# Neural-network predictions for real and hypothetical materials

With ML-r2SCAN with HSE06 band edges, we obtain for silver on the aluminum site (AgAl) in AgAl3As2Se2 in #115 (remark: further charges may be stable) a (-1/0) thermodynamic transition level above the valence band edge of 0.52 eV.
Calculations on nitrogen on the scandium site (NSc) in ScIn2N3 in #9 with ML-DD-RSH-CAM (remark: further charges may be stable) yield a (-1/0) thermodynamic transition level above the valence band edge of 2.18 eV.